Machine-learning estimates, not calculations

{"compound": "α-W (110)/rhombohedral MgTiO3 (01-12) interface", "method": "ML-r²SCAN+rVV10", "remark": "this method failed a lab check: work of separation", "ideal work of separation (W_sep) [J m-2]": 2.03}
{"compound": "trigonal PtS2 (0001)/rhombohedral Ba2PCl (0001) interface", "method": "ML-r²SCAN+rVV10", "ideal work of separation (W_sep) [J m-2]": 0.24}
{"compound": "orthorhombic CaAg (010)/γ-AgI (110) interface", "method": "ML-r²SCAN+rVV10", "remark": "this method failed a lab check: work of separation", "ideal work of separation (W_sep) [J m-2]": 1.16}
{"compound": "orthorhombic IrGe (001)/orthorhombic Al4CO4 (010) interface", "method": "ML-r²SCAN+rVV10", "remark": "this method failed a lab check: work of separation", "ideal work of separation (W_sep) [J m-2]": 0.95}
{"compound": "bcc Li (111)/rhombohedral Fe2O3 (0001) interface", "method": "ML-r²SCAN+rVV10", "remark": "this method failed a lab check: work of separation", "ideal work of separation (W_sep) [J m-2]": 3.31}
{"compound": "orthorhombic ZrTe5 (010)/MAX-phase Ti2GaN (10-10) interface", "method": "ML-r²SCAN+rVV10", "ideal work of separation (W_sep) [J m-2]": 0.71}
{"compound": "hexagonal TaB2 (0001)/rhombohedral LaCuO3 (11-20) interface", "method": "ML-r²SCAN+rVV10", "ideal work of separation (W_sep) [J m-2]": 5.72}
{"compound": "tetragonal Y2BiO2 (101)/tetragonal MnPd (110) interface", "method": "ML-r²SCAN+rVV10", "ideal work of separation (W_sep) [J m-2]": 1.61}
{"compound": "Pm-3m YbIn(110) on I4/mcm W2B(001)", "method": "ML-r²SCAN+rVV10", "ideal work of separation (W_sep) [J m-2]": 3.2}
{"compound": "Pm-3m TiRu(110) on F-43m ScPtSb(110)", "method": "ML-r²SCAN+rVV10", "remark": "this method failed a lab check: work of separation", "ideal work of separation (W_sep) [J m-2]": 3.81}
{"compound": "hexagonal Nb3Se4 (10-10)/hexagonal MnBi (10-10) interface", "method": "ML-r²SCAN+rVV10", "ideal work of separation (W_sep) [J m-2]": 0.91}
{"compound": "wurtz-stannite AgCd2GaS4 (100)/SiC (100) [F-43m] interface", "method": "ML-r²SCAN+rVV10", "ideal work of separation (W_sep) [J m-2]": 2.48}
{"compound": "cubic YSe (100)/cubic InAs (100) interface", "method": "ML-r²SCAN+rVV10", "remark": "this method failed a lab check: work of separation", "ideal work of separation (W_sep) [J m-2]": 1.02}
{"compound": "α-Th (110)/hexagonal WB2 (10-12) interface", "method": "ML-r²SCAN+rVV10", "ideal work of separation (W_sep) [J m-2]": 3.44}
{"compound": "perovskite YScO3 (100)/hexagonal GaN (10-10) interface", "method": "ML-r²SCAN+rVV10", "ideal work of separation (W_sep) [J m-2]": 2.09}
{"compound": "Bi (0001) deposited on β-NaFeO2-structured LiGaO2 (010)", "method": "ML-r²SCAN+rVV10", "remark": "this method failed a lab check: a work of adhesion's change between two substrates", "separation work [J m-2]": 0.43}
{"compound": "P4/mmm CoPt(100) on Pnma Ru2Si(010)", "method": "ML-r²SCAN+rVV10", "ideal work of separation (W_sep) [J m-2]": 4.31}
{"compound": "P63/mmc Pm(0001) on Cmce CoGe2(110)", "method": "ML-r²SCAN+rVV10", "ideal work of separation (W_sep) [J m-2]": 3.45}
{"compound": "Pm-3m TmIn3(100) on P6/mmm ZrB2(0001)", "method": "ML-r²SCAN+rVV10", "ideal work of separation (W_sep) [J m-2]": 3.54}
{"compound": "Pm-3m LaZn(110) on Fm-3m Ir(110)", "method": "ML-r²SCAN+rVV10", "ideal work of separation (W_sep) [J m-2]": 4.54}
{"compound": "Li (110) deposited on ζ-Fe2N-structured Mo2C (101)", "method": "ML-r²SCAN+rVV10", "remark": "this method has passed no lab check, and failed one on pairs that react", "separation work [J m-2]": 2.46}
{"compound": "hexagonal PdTe (0001)/TaN (10-10) [P-62m] interface", "method": "ML-r²SCAN+rVV10", "ideal work of separation (W_sep) [J m-2]": 2.87}
{"compound": "tetragonal TiAl3 (001)/bcc V (110) interface", "method": "ML-r²SCAN+rVV10", "ideal work of separation (W_sep) [J m-2]": 4.04}
{"compound": "D022 NbGa3 (001)/orthorhombic TlAgTe (100) interface", "method": "ML-r²SCAN+rVV10", "remark": "this method failed a lab check: work of separation", "ideal work of separation (W_sep) [J m-2]": 1.11}